Surrogate-model predictions

With ML-r2SCAN+rVV10, we obtain for cubic CsAu(100) on orthorhombic YCuS2(100) a work of separation of 0.9 J/m².
With ML-r2SCAN+rVV10, we obtain for hexagonal Ti(10-11) on trigonal Ti2O(01-11) a work of separation of 4.3 J/m².
Calculations on Fd-3m Ge(100) on P-4m2 Si3Ge(210) [diamond structure (310)] with ML-r2SCAN+rVV10 yield a work of separation of 1.9 J/m².
Calculations on Fm-3m Au(100) on Fmmm Rb2P3(111) with ML-r2SCAN+rVV10 (remark: this method failed a lab check: work of separation) yield a work of separation of 0.9 J/m².
With ML-r2SCAN+rVV10, we obtain for tetragonal CuAu(110) on monoclinic AsS2(100) (remark: this method failed a lab check: work of separation) a work of separation of 0.9 J/m².
Calculations on Pnma Pt2Ge3(001) on Pmn21 Cu2HgSiSe4(010) with ML-r2SCAN+rVV10 (remark: this method failed a lab check: work of separation) yield a work of separation of 0.8 J/m².
Calculations on cubic LaB6(111) on hexagonal WC(10-11) with ML-r2SCAN+rVV10 yield a work of separation of 3 J/m².
With ML-r2SCAN+rVV10, we obtain for hexagonal TaGe2(0001) on hexagonal Cr2AlC(0001) a work of separation of 5.2 J/m².